{"compound": "monoclinic Mg16ZnPd4Au", "space_group": "#12", "method": "ML-r2SCAN", "cell volume per atom [A^3/atom]": 18.9}
{"compound": "trigonal KCoSe2", "space_group": "#164", "method": "ML-r2SCAN", "cell volume per atom [A^3/atom]": 21.8}
{"compound": "Ti2Nb2In", "space_group": "C2/m", "method": "ML-r2SCAN", "cell volume per atom [A^3/atom]": 18.2}
{"compound": "hexagonal Li2Ga2Te3", "space_group": "#174", "method": "ML-r2SCAN+rVV10", "cell volume per atom [A^3/atom]": 26.6}
{"compound": "tetragonal Ca2Mg5Ga2Al", "space_group": "#127", "method": "ML-r2SCAN", "cell volume per atom [A^3/atom]": 23.5}
{"compound": "orthorhombic Th5Co2Ru10W3", "space_group": "#62", "method": "ML-r2SCAN", "cell volume per atom [A^3/atom]": 17.6}
{"compound": "AgTa3Sb6", "space_group": "P321", "method": "ML-r2SCAN+rVV10", "cell volume per atom [A^3/atom]": 22.8}
{"compound": "tetragonal Zn3MnS4", "space_group": "#115", "method": "ML-r2SCAN", "cell volume per atom [A^3/atom]": 20.2}
{"compound": "Mn2Te", "space_group": "Pnma", "method": "ML-r2SCAN", "cell volume per atom [A^3/atom]": 20.7}
{"compound": "trigonal Na2Mo6Ga3S3", "space_group": "#147", "method": "ML-r2SCAN+rVV10", "cell volume per atom [A^3/atom]": 18.1}
{"compound": "hexagonal MnNi35Pt26", "space_group": "#194", "method": "ML-r2SCAN", "cell volume per atom [A^3/atom]": 12.9}
{"compound": "orthorhombic SmInSb2", "space_group": "#20", "method": "ML-r2SCAN+rVV10", "cell volume per atom [A^3/atom]": 28.0}
{"compound": "orthorhombic LiGa", "space_group": "#62", "method": "ML-r2SCAN", "cell volume per atom [A^3/atom]": 15.8}
{"compound": "CaYAg2Bi4", "space_group": "P4mm", "method": "ML-r2SCAN+rVV10", "cell volume per atom [A^3/atom]": 26.4}
{"compound": "trigonal BaMgZn2Ga2", "space_group": "#164", "method": "ML-r2SCAN", "cell volume per atom [A^3/atom]": 21.9}
{"compound": "tetragonal Sr4As2S", "space_group": "#139", "method": "ML-r2SCAN+rVV10", "cell volume per atom [A^3/atom]": 32.4}
{"compound": "tetragonal AgAu2Al6", "space_group": "#139", "method": "ML-r2SCAN", "cell volume per atom [A^3/atom]": 18.2}
{"compound": "hexagonal LaMn2AsN2", "space_group": "#187", "method": "ML-r2SCAN", "cell volume per atom [A^3/atom]": 15.7}
{"compound": "tetragonal Mg2Ni4Pt2P", "space_group": "#139", "method": "ML-r2SCAN", "cell volume per atom [A^3/atom]": 13.2}
{"compound": "MnCoF4", "space_group": "I-42m", "method": "ML-r2SCAN+U", "cell volume per atom [A^3/atom]": 12.2}
{"compound": "orthorhombic Rb2ZnSe2", "space_group": "#72", "method": "ML-r2SCAN", "cell volume per atom [A^3/atom]": 32.5}
{"compound": "cubic Zn6AlO8", "space_group": "#225", "method": "ML-r2SCAN+rVV10", "cell volume per atom [A^3/atom]": 10.3}
{"compound": "triclinic Si13Rb3", "space_group": "#2", "method": "ML-r2SCAN+rVV10", "cell volume per atom [A^3/atom]": 23.8}
{"compound": "orthorhombic Cd5TeS4", "space_group": "#44", "method": "ML-r2SCAN+rVV10", "cell volume per atom [A^3/atom]": 26.9}